ML estimates for possibly hypothetical materials.

With ML-r²SCAN, we obtain for Sr3InSn3 in C2/m an intraband plasma frequency of 1.5 eV.

With ML-r²SCAN, we obtain for BiIn$_7$YbP$_5$N$_5$ in I4/mmm an intraband plasma frequency of 2.1 eV.